tetragonal Ca1 F8 Gd4 Li2 O16 Si4 Sn4 [I4₁22] by ML-HSE06 -> predicted band gap 4.12 eV
monoclinic Eu1 H1 I1 O1 [C2/m] by ML-HSE06 with spin-orbit coupling -> predicted band gap 2.69 eV
triclinic Br19 K4 Li1 Te1 Tl8 [P1] by ML-HSEsol -> predicted band gap 2.06 eV
Co2MgO4 [P4122] by ML-HSE06 -> predicted band gap 3.07 eV
SrZn3CdO5 [Immm] by ML-HSE06 -> predicted band gap 2.06 eV
orthorhombic Mn3 Rh3 Ta2 [Pmmm] by ML-HSE06 -> predicted band gap 0.00 eV
triclinic Cs1 F8 H2 W1 [P1̄] by ML-HSE06 -> predicted band gap 2.34 eV
orthorhombic Mn14 Ni1 O16 Sn1 [Pmmm] by ML-HSE06 -> predicted band gap 1.66 eV
orthorhombic Ge1 O1 Se1 [I2₁2₁2₁] by ML-DD-RSH-CAM with spin-orbit coupling -> predicted band gap 3.46 eV
tetragonal Be2 Cd3 S5 [I4̄m2] by ML-G0W0 with spin-orbit coupling -> predicted band gap 3.30 eV
LiLa2O2(AsO4) [P2/c] by ML-HSE06 -> predicted band gap 5.53 eV
triclinic Ca23 Cu1 O32 Sn4 [P1̄] by ML-HSE06 -> predicted band gap 3.49 eV
BH10C3N6O6 [P-1] by ML-HSE06 -> predicted band gap 4.79 eV
Cs4La3SmSe8 [R-3m] by ML-HSE06 (remark: 4f levels left out) -> predicted band gap 2.81 eV
cubic Ga1 Nb3 O12 Sr4 [Im3̄m] by ML-HSE06 -> predicted band gap 0.00 eV
monoclinic C₁₅H₁₇NO₂ [P2₁] by ML-HSE06 -> predicted band gap 4.47 eV
monoclinic Bi1 Ga3 In1 K1 Na3 Sb15 [Pm] by ML-HSE06 -> predicted band gap 0.66 eV
monoclinic Cs1 Cu1 Nd2 O4 [C2/m] by ML-HSE06 (remark: 4f levels left out) -> predicted band gap 3.72 eV
tetragonal Be2 C3 Mg4 N12 Sn3 [P4̄2₁c] by ML-GW (G0W0 from r²SCAN) -> predicted band gap 3.69 eV
triclinic In1 Mg7 Mo1 Sb16 Sn7 [P1] by ML-HSE06 -> predicted band gap 0.51 eV
Hg4SiO4 [I41/a] by ML-HSE06 -> predicted band gap 2.35 eV
orthorhombic F1 Gd3 O7 [Amm2] by ML-HSE06 -> predicted band gap 4.94 eV
rhombohedral H1 Ta1 Te2 [R3m] by ML-HSE06 -> predicted band gap 1.72 eV
orthorhombic C1 Ge4 La2 N6 [Pnma] by ML-HSE06 -> predicted band gap 3.41 eV